Cu21NiAg4F38 (R-3) by ML-r2SCAN+U → spin polarisation at Fermi level -100 %